Estimates, from a fitted model

For each compound: ML-estimated bulk modulus [GPa]; ML-estimated volume per atom [Å³]
Bi3Te4Br5O10 = 36 19.84
SGeO4 (I4_1/amd) = 23 13.48
Ni2Mo3C0.47N0.53 = 340 12.11
SrPd2Se5 = 42 23.7
Fe0.08Nd7O18V2.92 = 120 14.46
CeCoSn5 = 76 23.7
PdO0.9N0.1 = 180 12.07
Sb7O10 = 27 16.73
Be3As2 = 80 14.31
Ce5O3 = 69 21.2
Eu0.99Sm0.01ZnO3 = 160 12.02
Lu6Ag2PdS3O20 = 110 13.01
Sr6PdO8 = 110 15.64
SbInO4 (I-4) = 190 11.75
Na3GaO3 (C2/m) = 61 13.64
Cu6Ga5 (C2/c) = 110 13.92